At the ML-r2SCAN with HSE06's shift level, amorphous Hf64Ge21Y15 oxide (remark: a learned potential made the glass; this method failed a lab check) shows a n at 633 nm of 2.01.

According to ML-r2SCAN with HSE06's shift, a-Hf0.6Nb0.4O2.2 (remark: a learned potential made the glass; this method failed a lab check) has a n at 633 nm of 2.14.

At the ML-r2SCAN with HSE06's shift level, a-Ti0.49W0.32Nb0.19O2.415 (remark: a learned potential made the glass; this method failed a lab check) shows a n at 633 nm of 2.16.

According to ML-r2SCAN with HSE06's shift, a-Al0.53B0.32Si0.15O1.575 (remark: a learned potential made the glass; this method failed a lab check) has a n at 633 nm of 1.57.

According to ML-r2SCAN with HSE06's shift, a-Si0.51H0.38N0.11 (ρ = 1.798 g/cm³) (remark: a learned potential made the glass; this method failed a lab check) has a n at 633 nm of 2.8.

At the ML-r2SCAN with HSE06's shift level, a-Al0.44Sn0.39Ga0.1Zn0.07O1.66 (remark: a learned potential made the glass; this method failed a lab check) shows a n at 633 nm of 1.89.

At the ML-r2SCAN with HSE06's shift level, a-Si0.64Ca0.36OxNy (N/(N+O) = 0.65) (remark: a learned potential made the glass; this method failed a lab check) shows a n at 633 nm of 1.91.

At the ML-r2SCAN with HSE06's shift level, a-Zn0.42P0.32Al0.26O1.61 (remark: a learned potential made the glass; this method failed a lab check) shows a n at 633 nm of 1.66.

According to ML-r2SCAN with HSE06's shift, a-B0.89Al0.11OxNy (N/(N+O) = 0.82) (remark: a learned potential made the glass; this method failed a lab check) has a n at 633 nm of 1.87.

According to ML-r2SCAN with HSE06's shift, a-Zn0.6Ge0.17In0.16Te0.07O1.32 (remark: a learned potential made the glass; this method failed a lab check) has a n at 633 nm of 2.00.

According to ML-r2SCAN with HSE06's shift, melt-quenched amorphous 39Al2O3–35.3HfO2–17.6ZrO2–8.1Lu2O3 (mol%) (remark: a learned potential made the glass; this method failed a lab check) has a n at 633 nm of 1.89.

According to ML-r2SCAN with HSE06's shift, a-Hf0.47Zr0.43Y0.1O1.95 (remark: a learned potential made the glass; this method failed a lab check) has a n at 633 nm of 2.13.